Estimates for ideal, clean interfaces

[ML-estimated r2SCAN+rVV10] W5Si3(100) on a TaP(001) substrate: work of separation = 4.64 J/m²
[ML-estimated r2SCAN+rVV10] Cr5B3(001) on a TiGa3(001) substrate: work of separation = 5.54 J/m²
[ML-estimated r2SCAN+rVV10] ZnSiAs2(110) on a Cu3VSe4(110) substrate: work of separation = 0.8 J/m²
[ML-estimated r2SCAN+rVV10] P4/mmm FePd(101) on Pmn21 Cu3AsS4(010) (remark: this method failed a lab check: work of separation): work of separation = 1.82 J/m²
[ML-estimated r2SCAN+rVV10] K(110) on a CdP2(110) substrate (remark: this method failed a lab check: work of separation): work of separation = 0.9 J/m²
[ML-estimated r2SCAN+rVV10] ZnAl2Se4(001) on a Bi2GeO5(100) substrate: work of separation = 1.41 J/m²
[ML-estimated r2SCAN+rVV10] LaPd3(110) on a cubic ZnS(100) substrate (remark: this method failed a lab check: work of separation): work of separation = 1.96 J/m²
[ML-estimated r2SCAN+rVV10] Sr(111) on top of Al-ended Ti3AlC2(0001) (remark: this method has passed no lab check, and failed one on pairs that react): work of separation = 1.6 J/m²
[ML-estimated r2SCAN+rVV10] Fe(110) on top of W2C(111) (remark: this method has passed no lab check, and failed one on pairs that react): work of separation = 4.2 J/m²
[ML-estimated r2SCAN+rVV10] Pm-3m Ti3AlC(100) on P63/mmc NbSe2(0001): work of separation = 1.94 J/m²
[ML-estimated r2SCAN+rVV10] FeCo(110) on a tetragonal GeO2(101) substrate (remark: this method failed a lab check: work of separation): work of separation = 2.34 J/m²
[ML-estimated r2SCAN+rVV10] Fm-3m DyH2(111) on Im-3m Na(110): work of separation = 0.65 J/m²
[ML-estimated r2SCAN+rVV10] BaSnO3(110) on a LaInO3(100) substrate: work of separation = 2.92 J/m²
[ML-estimated r2SCAN+rVV10] ScNi2(110) on an In(001) substrate: work of separation = 2.87 J/m²
[ML-estimated r2SCAN+rVV10] PrH2(111) on a NbIr(110) substrate: work of separation = 2.73 J/m²
[ML-estimated r2SCAN+rVV10] Mo2N(100) on an Al(110) substrate: work of separation = 2.35 J/m²
[ML-estimated r2SCAN+rVV10] Ni3Si(110) on a SnO2(101) substrate (remark: this method failed a lab check: work of separation): work of separation = 2.45 J/m²
[ML-estimated r2SCAN+rVV10] Ti3AlC2(0001) on a TiIr3(111) substrate: work of separation = 5.52 J/m²
[ML-estimated r2SCAN+rVV10] DyH2(111) on a Sn(110) substrate: work of separation = 1.32 J/m²
[ML-estimated r2SCAN+rVV10] BaPd(010) on a V(110) substrate: work of separation = 1.98 J/m²
[ML-estimated r2SCAN+rVV10] Cr(110) on SnO(001) (litharge structure) (remark: this method failed a lab check: a work of adhesion's change between two substrates): work of separation = 1.62 J/m²
[ML-estimated r2SCAN+rVV10] Pm-3m LaPd3(111) on Fm-3m La(111): work of separation = 2.28 J/m²
[ML-estimated r2SCAN+rVV10] P-3m1 PtSe2(0001) on I41/a CaZnF4(112) (remark: this method failed a lab check: work of separation): work of separation = 0.36 J/m²
[ML-estimated r2SCAN+rVV10] SiC2N4(110) on a BaB2Se6(001) substrate: work of separation = 0.21 J/m²
[ML-estimated r2SCAN+rVV10] Ta(110) on top of NbO(110) (remark: this method has passed no lab check, and failed one on pairs that react): work of separation = 3.89 J/m²
[ML-estimated r2SCAN+rVV10] NbPd3(001) on a SrNbO3(010) substrate: work of separation = 3.17 J/m²
[ML-estimated r2SCAN+rVV10] P42/mnm MoO2(101) on I4/mmm Gd2BiO2(101): work of separation = 1.95 J/m²
[ML-estimated r2SCAN+rVV10] La(001) on top of TaN-ended Ta2N(10−11) (remark: this method has passed no lab check, and failed one on pairs that react): work of separation = 2.51 J/m²
[ML-estimated r2SCAN+rVV10] InTe(110) on a PtCoO2(01-12) substrate: work of separation = 1.31 J/m²
[ML-estimated r2SCAN+rVV10] FePt(001) on a WSe2(0001) substrate (remark: this method failed a lab check: work of separation): work of separation = 1.3 J/m²
[ML-estimated r2SCAN+rVV10] hexagonal MoS2(0001) on a SiC(111)B [F-43m] substrate: work of separation = 0.71 J/m²
[ML-estimated r2SCAN+rVV10] Co2FeGa(100) on a BaNbO3(100) substrate: work of separation = 3.28 J/m²